Q: What does ML-DFT (r2SCAN) give for CoCu$_{6}$Ir$_{2}$Os$_{3}$Rh$_{8}$ [C2]?
A: The K$_{0}$ is 259 GPa.

Q: What does ML-r2SCAN+D3 give for a-Ge$_{23}$Si$_{17}$Se$_{24}$S$_{36}$ (remark: a learned potential made the glass)?
A: The estimated E$_{gap}$ (excl. tail states) is 2.13 eV.

Q: What does ML-r2SCAN with HSE06 band edges give for a film of NbCr$_{2}$ on c-BN(001) (remark: this method failed a lab check)?
A: The electron Schottky barrier is 3.23 eV.

Task: estimate the ML-r2SCAN+U and HSE06 result for Mg4VO5 [I4/m].
Answer: static dielectric constant 9.5

Task: estimate the ML-DFT (r2SCAN) result for AuBi$_{2}$ [I4/mmm].
Answer: plasma energy 7.57 eV

Task: estimate the ML-DFT (r2SCAN) result for the (100) surface of La3BiSe3 [P213].
Answer: IP 4.17 eV

Q: What does ML-HSE06 + SOC give for the interface of Al$_{0.625}$Ga$_{0.375}$N with In$_{0.25}$Al$_{0.75}$N, (10$\bar{1}$0) orientation, at the in-plane lattice constant of GaN (remark: this method failed a lab check)?
A: The hole barrier from Al$_{0.625}$Ga$_{0.375}$N into In$_{0.25}$Al$_{0.75}$N is -0.14 eV.

Task: estimate the ML-DFT (r2SCAN) result for Al$_{6}$Zn$_{5}$(01$\bar{1}$2) [P$\bar{3}$m1].
Answer: γ$_{surf}$ 0.81 J m⁻²